All values below are estimates from a machine-learned model of what the named method would give, not calculations or measurements. Some random noise has been added.

Result for the Au_i defect bound to the dopant-decorated vacancy In3V in Si, surrogate HSE06 level, attachment energy (one extra neutral interstitial joining a neutral cluster, positive if bound): 3.5 eV.
For Zr at an interstitial site and the O-on-Si substitution side by side in Si (Fd-3m), the association energy (energy released on pairing, with all species neutral) expected from surrogate HSE06 is 2.3 eV.
We report the surrogate HSE06 binding energy (cost of moving the two defects far apart, all species neutral) for Cr substituting for Ge immediately neighbouring Zn at an interstitial site in SiGe, ordered as zinc blende (the real alloy is random) as 2.38 eV.
The surrogate HSE06 data give the neutral-pair binding energy for SiGe, ordered as zinc blende (the real alloy is random) containing a single Na atom replacing Si and the Al interstitial as nearest neighbours as 4.6 eV.
This section concerns one Cl atom in an interstitial position trapped by the dopant-decorated vacancy AsV in Ge (Fd-3m), whose sequential binding energy (energy with which the preformed neutral cluster holds one further neutral interstitial) in surrogate HSE06 is about 2.85 eV.
[surrogate HSE06] The pair stabilization energy (energy saved by combining two neutral defects into a neutral complex) for the N_i defect and the Hf_Ge substitutional defect on neighbouring sites in germanium is 2.9 eV.
